{"compound": "Ta₄AlC₃(0001) on top of Na(100), lattice match 3", "method": "ML-r²SCAN+rVV10", "remark": "this method failed a lab check", "work of separation [J/m²]": 1.33}